Estimated by a model fitted to DFT

| Crystal | Space group | Case | Functional | Remark | Result |
|---|---|---|---|---|---|
| HZO | Pc | (Si_Zr + O_i) complex, compositionally ordered alloy | estimated DFT-HSE06 | - | binding energy (positive if they attract) (Si_Zr(0) + O_i(-2) → Si_Zr–O_i(-2)) 0.88 eV |
| rhombohedral lithium tantalate | R3c | Ni_i diffusion, charge state +1 | ML-estimated DFT-r2SCAN | - | migration barrier 1.05 eV |
| α-aluminum oxide | - | (C_Al + Li_Al) complex | surrogate DFT-HSE06 | - | binding energy (positive if they attract) (C_Al(+1) + Li_Al(-1) → C_Al–Li_Al(0)) 1.65 eV |
| rutile (titania) | - | (C_O + N_O) complex | surrogate DFT-HSE06 | shallow levels aren't counted | transition level above valence band (+8/+5) 1.05 eV |
| 2H-WSe2 | P63/mmc | Ge on W's site next to interstitial O | ML-predicted DFT-HSE06 | - | binding energy (positive if they attract) (Fermi level at the conduction band's bottom) -0.31 eV |
| m-zirconium dioxide | - | (N_O + Li_i) complex | ML-predicted DFT-HSE06 | shallow levels aren't counted | transition level below conduction band (+6/+5) 4.3 eV |
| boron nitride | F-43m | (S_N + Ta_B) complex | surrogate DFT-HSE06 | - | binding energy (positive if they attract) (S_N(+1) + Ta_B(+1) → S_N–Ta_B(+2)) -0.89 eV |
| orthorhombic yttrium trifluoride | Pnma | Ca_i diffusion, charge state +2 | ML-estimated DFT-r2SCAN | - | migration barrier 1.57 eV |
| beta-Ga2O3 | C2/m | P on Ga's site next to Se on O's site | surrogate DFT-HSE06 | - | binding energy (positive if they attract) (between neutral defects) 0.46 eV |
| B3 aluminum arsenide | - | (P_Al + C_i) complex | ML-DFT-HSE06 | shallow levels aren't counted | transition level above valence band (0/-1) 1.95 eV |
| zinc blende indium(III) phosphide | F-43m | (Na_In + Y_In) complex | ML-DFT-HSE06 | - | binding energy (positive if they attract) (Fermi level at the valence band's top) 0.13 eV |
| wurtzite gallium(III) nitride | - | (Va_Ga + N_i) complex | ML-estimated DFT-HSE06 | shallow levels aren't counted | transition level above valence band (0/-1) 2.23 eV |
| C54 titanium disilicide | Fddd | vacancy-mediated O diffusion on the Ti sublattice | ML-DFT-r2SCAN | - | migration barrier 3.62 eV |
| α-quartz silicon dioxide | P3_221 | (F_i + O_i) complex | estimated DFT-HSE06 | shallow levels aren't counted | transition level below conduction band (-1/-3) 2.48 eV |
| baddeleyite-type hafnia | - | (Ba_Hf + N_i) complex | surrogate DFT-HSE06 | - | binding energy (positive if they attract) (Ba_Hf(-2) + N_i(-3) → Ba_Hf–N_i(-5)) -0.73 eV |
| bixbyite indium(III) oxide | Ia-3 | (Br_O + Ge_In) complex | surrogate DFT-HSE06 | shallow levels aren't counted | transition level above valence band (+4/+2) 0.1 eV |